Q: What does ML-r²SCAN+U give for Ca6ScCr(InO3)6 [R-3]?
A: The density is 5.15 g/cm³.

Task: estimate the ML-r2SCAN result for FeBeSb [P4/nmm].
Answer: density 6.66 g/cm³

Task: estimate the ML-r²SCAN+rVV10 result for Al8SiGe3Te10 [R32].
Answer: density 4.36 g/cm³

Q: What does ML-r2SCAN give for Rb6U5O12(AsO4)4 [P-1]?
A: The density is 5.23 g/cm³.

Q: What does ML-r²SCAN+rVV10 give for Nb2WSO11 [P2_1/m]?
A: The density is 4.90 g/cm³.

Q: What does ML-r2SCAN give for Sr2InRuO6 [R-3]?
A: The density is 6.26 g/cm³.

Task: estimate the ML-r2SCAN result for BaNiPtAl5 [Imm2].
Answer: density 5.65 g/cm³

Q: What does ML-r2SCAN give for MgZrNi2Bi2 [I-42d]?
A: The density is 9.09 g/cm³.

Task: estimate the ML-r2SCAN result for LiMnP [P63mc].
Answer: density 3.23 g/cm³

Q: What does ML-r²SCANh give for ZnCu2Sb2 [I4/mmm]?
A: The density is 7.38 g/cm³.

Task: estimate the ML-r2SCAN result for MgSr2CrN4 [I-42m].
Answer: density 4.41 g/cm³

Task: estimate the ML-r2SCAN result for Na2LiPaSe4 [Fmmm].
Answer: density 5.06 g/cm³